Machine-learning estimates, not calculations

With ML-estimated HSE06, we obtain for a Ni–Be defect pair (Ni_i–Be_Ga) in CuAu-type InGaAs2 (compositionally ordered alloy) a binding energy (positive if they attract) (Be_Ga(-1) + Ni_i(+2) → Be_Ga–Ni_i(+1)) of 0.81 eV.

Calculations on a Si–In defect pair (Si_Zr–In_Zr) in monoclinic ZrO2 with surrogate HSE06 yield a binding energy (positive if they attract) (between neutral defects) of 0.76 eV.

Calculations on I_i diffusion in ordered crystalline InGaZnO4 (space group P2/m) (3+ charge state) with ML-predicted r²SCAN yield a migration barrier of 1.35 eV.

With ML-predicted r²SCAN, we obtain for V_N-mediated Li_N diffusion in rock-salt ZrN (space group Fm-3m) a migration barrier of 3.37 eV.

With estimated HSE06, we obtain for a Zr–Si defect pair (Zr_Hf–Si_O) in baddeleyite-type HfO2 a binding energy (positive if they attract) (Si_O(-2) + Zr_Hf(0) → Si_O–Zr_Hf(-2)) of 0.19 eV.

With ML-HSE06, we obtain for a Ge-vacancy complex (V_Si–Ge_Si) in Si (remark: shallow levels aren't counted) a transition level below conduction band (-1/-2) of 0.1 eV.

With ML-predicted HSE06, we obtain for a H–Co defect pair (H_i–Co_i) in ZnO a binding energy (positive if they attract) (between neutral defects) of -0.33 eV.

Calculations on an O–Ca defect pair (O_i–Ca_W) in 2H-WSe2 with ML-predicted HSE06 yield a binding energy (positive if they attract) (Fermi level at mid-gap) of 0.65 eV.

Calculations on a Cu–P defect pair (Cu_i–P_Si) in alpha-quartz SiO2 with ML-HSE06 yield a binding energy (positive if they attract) (Fermi level at the valence band's top) of -2.03 eV.

Calculations on a Na–Sc defect pair (Na_i–Sc_Ga) in GaN with ML-HSE06 yield a binding energy (positive if they attract) (Fermi level at mid-gap) of 0.11 eV.

With ML-predicted HSE06, we obtain for C on O's site next to Ga on Mg's site in MgO (space group Fm-3m) a binding energy (positive if they attract) (C_O(+4) + Ga_Mg(+1) → C_O–Ga_Mg(+5)) of -1.01 eV.

Calculations on interstitial Be next to interstitial Cu in α-Al2O3 (space group R-3c) with ML-HSE06 (remark: shallow levels aren't counted) yield a transition level below conduction band (+3/+1) of 2.9 eV.